Estimated by a model fitted to DFT

With ML-predicted r2SCAN, we obtain for mobile interstitial F in charge state -1 in TiO2 (P42/mnm) (rutile) a migration enthalpy of 0.48 eV. With ML-r2SCAN, we obtain for S_i [+2] in CaF2 (fluorite-type) an energy barrier for diffusion (excluding formation) of 1.29 eV. Calculations on C_i [-2] in quartz-type GeO2 with ML-estimated r2SCAN yield a rate-limiting migration barrier of 1.75 eV. With ML-HSE06, we obtain for Mn on the Al site paired with a Al vacancy, q = -3 in α-Al2O3 a long-range migration barrier of 2.48 eV. Calculations on B_int in charge state +3 in zinc-blende GaP with ML-predicted HSE06 yield a rate-limiting migration barrier of 1.21 eV. With surrogate r2SCAN, we obtain for Sn_int, q = +2 in zinc-blende AlAs an activation energy for migration of 1.31 eV. With ML-r2SCAN, we obtain for Sr on Ti moving with a neighbouring V_Ti in TiC (Fm-3m) (rock-salt) a migration barrier of 4.74 eV. With surrogate r2SCAN, we obtain for interstitial S [0] in Y3Al5O12 (Ia-3d) (garnet) a migration energy of 0.95 eV.